These calculated values have been blurred a little, so none is exact

| Formula | Symmetry | System | Functional | Remark | Result |
|---|---|---|---|---|---|
| zinc-blende GaAs | F-43m | indium-gallium pair (In_{Ga}–Ga_{As}) | approximate hybrid DFT (HSE06) | - | pair binding energy for Ga_{As}^2- + In_{Ga}^0 ⇌ (Ga_{As}–In_{Ga})^2- (isolated defects minus complex) -0.42 eV |
| molybdenite (MoS2) | P6_3/mmc | phosphorus-niobium pair (P_{S}–Nb_{Mo}) | approximate hybrid DFT (HSE06) | - | pair binding energy for Nb_{Mo}^1- + P_{S}^1- + h⁺ ⇌ (Nb_{Mo}–P_{S})^1- (isolated defects minus complex) -0.01 eV |
| o-HfO2 | Pca2_1 | strontium-lanthanum pair (Sr_{Hf}–La_{Hf}) | approximate hybrid DFT (HSE06) | - | pair binding energy for La_{Hf}^1- + Sr_{Hf}^2- ⇌ (La_{Hf}–Sr_{Hf})^3- (isolated defects minus complex) -0.23 eV |
| hexagonal GeO2 | - | fluorine-aluminum pair (F_{O}–Al_{Ge}) | approximate hybrid DFT (HSE06) | - | pair binding energy for E_F = E_v + E_g/2 (isolated defects minus complex) 1.64 eV |
| anatase TiO2 | I4_1/amd | yttrium-fluorine pair (Y_{Ti}–F_{O}) | approximate hybrid DFT (HSE06) | - | pair binding energy for F_{O}^1+ + Y_{Ti}^0 ⇌ (F_{O}–Y_{Ti})^1+ (isolated defects minus complex) 0.39 eV |
| w-AlN | - | nitrogen-hydrogen pair (N_{i}–H_{i}) | approximate hybrid DFT (HSE06) | - | pair binding energy for H_{i}^1- + N_{i}^1- ⇌ (H_{i}–N_{i})^2- (isolated defects minus complex) -0.17 eV |
| 4H-SiC | - | germanium-germanium pair (Ge_{Si}–Ge_{Si}) | approximate hybrid DFT (HSE06) | - | pair binding energy for Ge_{Si}^0 + Ge_{Si}^0 ⇌ (Ge_{Si}–Ge_{Si})^0 (isolated defects minus complex) 0.28 eV |
| monoclinic ordered Hf0.5Zr0.5O2 | Pc | hydrogen-tantalum pair (H_{i}–Ta_{Hf}), chemically ordered alloy | approximate hybrid DFT (HSE06) | some electrons of Ta_Hf–H_i(-5) may be the host's own; Ta_Hf–H_i(-5) may not be converged; some electrons of Ta_Hf(-4) may be the host's own | pair binding energy for Ta_{Hf}^4- + H_{i}^1- ⇌ (Ta_{Hf}–H_{i})^5- (isolated defects minus complex) 0.25 eV |
| zinc-blende Si0.5Ge0.5 | - | vacancy-phosphorus pair (V_{Si}–P_{Si}), chemically ordered alloy | approximate hybrid DFT (HSE06) | P_Si–v_Si can rearrange into a lower defect; P_Si(+1) can rearrange into a lower defect | pair binding energy for P_{Si}^1+ + V_{Si}^1- ⇌ (P_{Si}–V_{Si})^0 (isolated defects minus complex) 0.68 eV |
| rutile SnO2 | - | zinc-aluminum pair (Zn_{Sn}–Al_{Sn}) | approximate hybrid DFT (HSE06) | the host may rearrange around Al_Sn–Zn_Sn(-1) | pair binding energy for E_F = E_v + E_g/2 (isolated defects minus complex) 0.26 eV |
| cubic CaF2 | Fm-3m | vacancy-oxygen pair (V_{Ca}–O_{F}) | approximate hybrid DFT (HSE06) | O_F–v_Ca(-3) may not be converged; O_F–v_Ca can rearrange into a lower defect | pair binding energy for n-type limit, E_F = E_c (isolated defects minus complex) -1.72 eV |
| cubic ZnTe | F-43m | vacancy-vacancy pair (V_{Zn}–V_{Te}) | approximate hybrid DFT (HSE06) | v_Te can rearrange into a lower defect | pair binding energy for n-type limit, E_F = E_c (isolated defects minus complex) 1.23 eV |
| monoclinic Ga2O3 | - | tin-chlorine pair (Sn_{Ga}–Cl_{O}) | approximate hybrid DFT (HSE06) | - | pair binding energy for Cl_{O}^1+ + Sn_{Ga}^1+ ⇌ (Cl_{O}–Sn_{Ga})^2+ (isolated defects minus complex) -0.55 eV |
| wurtzite GaN | P63mc | As on N's site next to Sc on Ga's site | approximate hybrid DFT (HSE06) | - | pair binding energy for As_{N}^0 + Sc_{Ga}^0 ⇌ (As_{N}–Sc_{Ga})^0 (isolated defects minus complex) 0 eV |
| baddeleyite (ZrO2) | - | chlorine-calcium pair (Cl_{O}–Ca_{Zr}) | approximate hybrid DFT (HSE06) | the host may rearrange around Ca_Zr–Cl_O(+1); the host may rearrange around Ca_Zr(0) | pair binding energy for Ca_{Zr}^0 + Cl_{O}^1+ ⇌ (Ca_{Zr}–Cl_{O})^1+ (isolated defects minus complex) 0.73 eV |
| zircon-type HfSiO4 | - | hydrogen-hydrogen pair (H_{i}–H_{i}) | approximate hybrid DFT (HSE06) | - | pair binding energy for p-type limit, E_F = E_v (isolated defects minus complex) 0.03 eV |